1. In₄Ga₂S₉ [#185], carriers: electrons: ML-HSE06 with spin-orbit coupling where it matters, over all directions CBM effective mass 0.266 m_e
2. Pna21 ZnSiN2(100) on R-3m RbErO2(10-14), fit 2: ML-r2SCAN+rVV10 with HSE06 band edges (remark: 4f levels left out) band offset VBM(ZnSiN₂) − VBM(RbErO₂) 0.82 eV
3. β-In₀.₅Al₀.₅GaO₃/β-Al₁.₅In₀.₂₅Ga₀.₂₅O₃ (substrate: β-Al₁.₂₅In₀.₅Ga₀.₂₅O₃(001)): an ML model of a dielectric-dependent hybrid + SOC (remark: this method failed a lab check) band offset VBM(β-Al₀.₅In₀.₅GaO₃) − VBM(β-Al₁.₅In₀.₂₅Ga₀.₂₅O₃) 0.50 eV
4. InGa3N4 [Cm], Zn on Ga's site: an ML model of the study of a defect (r2SCAN, against HSE06's band edges) (remark: further charges may be stable) E_form (mid-gap Fermi level, growth conditions favoring the defect) 1.27 eV
5. C12H12O4 [P21], (100) surface: ML-r²SCAN γ_surf 0.10 J m⁻²
6. Li6Fe2BAs3C3O21 [C2/c]: ML-r2SCAN+U effective mass of a hole (m*_h) 39 m_e
7. Os(0001) on LaB6(111) (calcium hexaboride structure): ML-r2SCAN+rVV10 (remark: this method failed a lab check) work of separation 3.05 J m⁻²
8. BaUS₃ [#223]: ML-r²SCAN ε_elec from r2SCAN 7.45